Estimates, from a fitted model

For each compound: ML-estimated bandgap [eV]; ML-estimated formation enthalpy [eV/atom]; ML-estimated thermal conductivity κ [W/(m K)]
cesium erbium oxide CsErO2 [R-3m]: 4.73 -3.0 2.12
titanium gadolinium oxide Ti0.95Gd0.05O2: 3.28 -3.3 4.52
Rb3Ga3Ge7S20: 3.22 -0.8 1.04
Pr3Si5N9S: 3.63 -1.6 4.89
Co2ZnSn0.2Si0.8S4: 1.36 -0.65 2.52
Bi2WO5: 2.46 -1.7 1.73
Sr12Al8Ge17O58: 5.11 -2.7 2.23
Li12Tl2Mo2O15: 2.98 -2.0 1.80
iron zinc oxide Fe0.67Zn0.33O: 2.04 -1.6 4.70
CuSbTeO0.2S0.8: 0.62 -0.27 0.79
F2: 6.13 -0.22 2.33
Cu0.824Ag1.236Zn1.02Hf0.57Si0.41Se4: 1.82 -0.65 0.460
Rb2Ag0.5Cu0.5SnTe4: 0.82 -0.64 0.435
In0.1Ga0.89As0.9P0.11: 1.42 -0.41 7.1
InP0.66Sb0.34: 0.75 -0.27 8.2
H2Ti0.7Zr0.3N2: 2.31 -0.77 3.98